{"compound": "melt-quenched amorphous Si0.6Sc0.21La0.19O1.8", "method": "an ML model of a learned potential", "mass per unit volume [g/cm^3]": 3.40}
{"compound": "melt-quenched amorphous In0.48Sn0.24Ga0.2Nb0.08O1.7", "method": "ML-r2SCAN+rVV10", "remark": "a learned potential made the glass", "density (d) [g/cm^3]": 6.37}
{"compound": "monoclinic Cu2MgSiTeSe3", "space_group": "Cm, No. 8", "system": "N atom occupying a Te lattice site", "method": "ML-DD-RSH-CAM", "remark": "further charges may be stable", "charge-state transition level (-1/0) referenced to the VBM [eV]": 0.19}
{"compound": "cubic BAs(110) grown on orthorhombic La3TaO7(100), fit 3", "method": "ML-r2SCAN+rVV10", "remark": "this method failed a lab check", "work of interfacial separation [J m-2]": 0.38}
{"compound": "cubic SrS(100) with a cubic ZnSe(110) overlayer", "method": "ML-r2SCAN+rVV10 with HSE06 band edges", "VBM of the film relative to the substrate [eV]": 0.38}
{"compound": "GaAs1−xSbx (x = 0.8125)/In0.5625Al0.4375As0.25P0.75 heterostructure on InAs(001)", "method": "ML-HSE06 + SOC", "remark": "this method failed a lab check", "CBM of the second layer relative to the first layer [eV]": 0.14}
{"compound": "Pt3Zn/Cd2SeTe(110) Schottky contact", "method": "ML-r2SCAN with HSE06 band edges", "remark": "this method failed a lab check", "n-type SBH [eV]": -0.04}
{"compound": "rhombohedral SrZn2Si2", "space_group": "R3, No. 146", "method": "ML-DFT-r2SCAN", "direction-averaged coefficient of linear thermal expansion (CLTE) at 300 K [ppm/K]": 14.8}
{"compound": "rhombohedral In2Mg2Cu", "space_group": "R-3m, No. 166", "system": "(10-14) slab", "method": "ML-DFT (LDA)", "work function φ [eV]": 4.00}
{"compound": "AlIn2BP4", "space_group": "P21/c", "method": "ML-HSE06+D3", "static dielectric constant ε_0": 11.5}
{"compound": "cubic GaSb(110) grown on skutterudite CoSb3(110)", "method": "ML-r2SCAN+rVV10", "remark": "this method failed a lab check", "work of interfacial separation [J m-2]": 1.43}
{"compound": "melt-quenched amorphous Al0.63Li0.37O1.13", "method": "ML-DFT-r2SCAN", "remark": "a learned potential made the glass", "low-frequency dielectric constant": 7.9}
{"compound": "orthorhombic Mn2SnBi", "space_group": "Pnma, No. 62", "method": "ML-r2SCAN+rVV10", "K_0 [GPa]": 52}
{"compound": "melt-quenched amorphous Al0.47Si0.45La0.08O1.725", "method": "an ML model of a learned potential", "mass per unit volume [g/cm^3]": 2.86}
{"compound": "MgSe/InxGa1−xP (x = 0.9375) heterostructure on InP(001)", "method": "ML-HSE06 + SOC", "remark": "this method failed a lab check", "VBM of the first layer relative to the second layer [eV]": -1.35}
{"compound": "rhombohedral SrCdO2", "space_group": "R-3m, No. 166", "system": "(10-14) slab", "method": "ML-DFT-r2SCAN", "E_vac − E_VBM [eV]": 4.24}